At the ML-r2SCAN+rVV10 level, Pd (111)/β-gallia-structured Al2O3 (100) (remark: this method failed a lab check) shows a work of separation of 0.78 J/m².

At the ML-DFT (r2SCAN) level, amorphous Al2O3 with a Cr3Ta overlayer (remark: a learned potential made the glass; this method failed a lab check) shows an effective work function of 3.98 eV.

According to ML-DFT (r2SCAN), tetragonal EuF8Li2Y (I-4) has a static permittivity of 8.4.

At the ML-hybrid DFT (HSE06) level, tetragonal HPt2Sn (I4/mmm) shows an estimated band gap of 0.00 eV.

According to ML-DFT (r2SCAN), TcMn3Po4 (Pban) (temperature: 300) has a mean lattice thermal conductivity with one isotope of each element at 300 K by the Boltzmann equation in r2SCAN of 1.21 W/(m K).

According to ML-DFT (r2SCAN), Mn-doped Cu at 850 K has a free energy of segregation to grain boundaries of -0.23 eV.

According to ML-r2SCAN+rVV10, amorphous In75Ca25 oxynitride with 11% N (remark: a learned potential made the glass) has a Young's modulus of 96 GPa.

According to ML-r2SCAN+rVV10 with HSE06 band edges, single-layer SnS2/TiN (110) (remark: this method failed a lab check) has an electron barrier of 0.42 eV.

At the ML-hybrid DFT (HSE06) level, a N self-interstitial (N(i)) in monoclinic LaN6W2Y (Pc) (remark: further charges may be stable) shows a transition level above valence band (+1/0) of 1.08 eV.

At the ML-DFT (r2SCAN) level, the (101) surface plane of tetragonal strontium molybdate (I41/a) shows a surface energy of 0.66 J/m2.

At the ML-r2SCAN with HSE06 band edges level, Mg incorporated on the Sn sublattice (MgSn) in monoclinic O48Si23Sn (C2/m) (remark: further charges may be stable) shows a transition level above valence band (0/-1) of 1.61 eV.

According to ML-DFT (r2SCAN), orthorhombic CaCoFe2 (Pmmm) has an estimated band gap of 0.00 eV.

At the ML-r2SCAN+rVV10 level, amorphous Ge29Sb24Se24S23 (at.%) (remark: a learned potential made the glass) shows a formation energy of -0.12 eV/atom.

At the ML-r2SCAN with hybrid band edges level, a film of amorphous P0.8Si0.2O2.06N0.23 on Si3Ge (remark: a learned potential made the glass; this method failed a lab check) shows an electron barrier of 3.83 eV.

At the ML-r2SCAN+rVV10 level, amorphous Zr0.64Hf0.36O1.43N0.38 (remark: a learned potential made the glass) shows a density of 7.09 g/cm³.

At the ML-r2SCAN+rVV10 with HSE06 band edges level, Al3Sc (111)/α-silicon nitride-structured Si3N4 (0001) shows an electron barrier of 3.64 eV.

According to ML-HSE06+SOC, the Ge0.1875Si0.8125/In0.375Al0.0625Ga0.5625P interface, (110) orientation, at the in-plane lattice constant of Si (remark: this method failed a lab check) has a hole barrier from the first layer into the second of 0.18 eV.

According to ML-HSE06+SOC, the Ga0.5Al0.5N/Zn0.625Mg0.375O interface, (0001) orientation, at the in-plane lattice constant of GaN (remark: this method failed a lab check) has an electron barrier from the first layer into the second of -0.46 eV.

At the ML model of the study of a defect (r2SCAN, against HSE06's band edges) level, Ge incorporated on the Bi sublattice (GeBi) in cubic Bi12O20Sn (I23) (remark: further charges may be stable) shows a defect's formation energy in mid-gap, under the growth that favours it of 1.54 eV.

At the ML-DFT (r2SCAN) level, tetragonal AgAs4Sr5 (P4/mmm) shows an estimated band gap of 0.00 eV.

At the ML-r2SCAN+rVV10 with HSE06 band edges level, Ir(001) on Hf-ended SrHfO3(101) (orthorhombic perovskite structure) shows an electron barrier of 3.14 eV.

At the ML-r2SCAN+rVV10 with HSE06 band edges level, N incorporated on the Cu sublattice (NCu) in triclinic Al2AuBi3Cu2S9 (P1) (remark: further charges may be stable) shows a transition level above valence band (0/-1) of 1.05 eV.

According to ML-DFT (r2SCAN), the (22-1) surface plane of monoclinic BiInS2 (C2/m) has a work function of 4.61 eV.

At the ML-r2SCAN+U level, the (01-12) surface of BaCo2(PO4)2 (R-3) (from the bulk band edges) shows an ionization energy of 6.13 eV.

According to ML-r2SCAN+U, a neutral missing F atom (Va(F)) in monoclinic F6K2V (C2/m) (F-rich) has a defect formation energy of 3.72 eV.

At the ML-DFT (r2SCAN) level, the (100) surface plane of orthorhombic Ga4Ge2Hf4Sc (Immm) shows a work function of 4.27 eV.

At the ML-DFT (r2SCAN) level, Pd3Pb deposited on c-BN (110) shows an interface energy of 3.76 J/m².

According to ML-RPBE, the (20-1) surface plane of monoclinic Pr2SmSr4Ti (C2/c) has an adsorption energy of COOH by RPBE of -2.14 eV.

At the ML-r2SCAN+rVV10 level, amorphous Y95H5 (at.%, density 2.404 g/cm³) (remark: a learned potential made the glass) shows a formation energy of 0.08 eV/atom.

According to ML-DFT (r2SCAN), BaPtSrO6 (P312) (remark: without LO-TO splitting) has a top optical phonon of 698 cm-1.

According to ML-DFT (r2SCAN), rhombohedral AlB6O12PZn3 (R3m) (remark: without LO-TO splitting) has a top optical phonon of 1138 cm-1.

According to ML-r2SCAN+rVV10 with HSE06 band edges, Im-3m V(110) on C2/m Gd3BiO3(20-1) (remark: this method failed a lab check; 4f levels left out) has an electron barrier of 0.79 eV.